crystal, symmetry, theory, "ε″ (interband, 0.75 eV)"
La5Pb3, P63/mcm, ML-DFT (r2SCAN), 20.6
WCu₆Ga, P4/mmm, ML-DFT (r2SCAN), 50.4
Ca₂La₅Y, I4/mmm, ML-DFT (r2SCAN), 56
RhCu2Ag6, C2/m, ML-DFT (r2SCAN), 47.1
Ti₃Au, Cmcm, ML-DFT (r2SCAN), 58
Ge₂FeZn₃, P6₃/mmc, ML-DFT (r2SCAN), 47.7
BeNbAl₂, I-4m2, ML-DFT (r2SCAN), 19.7
HfAuRhGa, Pmmm, ML-DFT (r2SCAN), 33.5
NiRuZnSb, F-43m, ML-DFT (r2SCAN), 20.1
Ga₂CuSi₅Pd₁₀, Immm, ML-DFT (r2SCAN), 43.5
La₃Pt₂Ga₄, C2/m, ML-DFT (r2SCAN), 46.4
BiRu2O6, P-31m, ML-DFT (r2SCAN), 9.8